triclinic C10H12Cl4UN2 [P-1, #2] | ML-r²SCAN+rVV10 | CBM effective mass: 32 m_0
orthorhombic SmMg2N4 [Pnma, #62], neutral N-site vacancy, nitrogen chemical potential at its upper limit | ML-r2SCAN meta-GGA | E_form: -0.31 eV
CsKPb2As2 [P3m1] | ML-r²SCAN+rVV10 | CBM effective mass: 0.30 m_0
Cu2S (100)/AlInN2 (100) [wurtzite (11-20)] junction | ML-r²SCAN+rVV10 with HSE06 band edges | valence band offset Ev(film) − Ev(substrate): 0.80 eV